Estimates, from a fitted model

Columns: ML-estimated average volume per atom [Å^3]; ML-estimated Debye temperature [K]
Ba0.5027Ca0.0103Eu0.499Ti1.01O2.93 is 12.5 480
thulium magnesium rhenium arsenide (Tm2Mg6Re3As13) is 19.5 290
Eu4As2S3 is 26 240
Ce2EuV2Rb3O12 is 16.9 310
strontium cerium ruthenium oxide (Sr3CeRu2O9) is 13.5 380
calcium neodymium scandium oxide (CaNd2Sc2O7) is 13.2 510
lutetium palladium oxide (Lu2Pd14O) is 15.3 260
K20CuS2N2O14 is 21 260